Task: estimate the ML-r2SCAN+rVV10 result for amorphous tin-carbon-hydrogen (34 at.% Sn, 52 at.% C and 14 at.% H, ρ = 2.656 g/cm³) (remark: a learned potential made the glass).
Answer: formation energy 0.35 eV/atom

Q: What does ML-r2SCAN+rVV10 give for a-W-In-Ga-O (cation ratio W:In:Ga = 58:29:13) (remark: a learned potential made the glass)?
A: The formation energy is -2.13 eV/atom.

Q: What does ML-r2SCAN+rVV10 give for amorphous Hf62Si27P11 oxide (remark: a learned potential made the glass)?
A: The formation energy is -3.34 eV/atom.

Q: What does ML-r2SCAN+rVV10 give for amorphous Y/La-doped HfO2 (12 cation % Y and 7 cation % La) (remark: a learned potential made the glass)?
A: The formation energy is -3.77 eV/atom.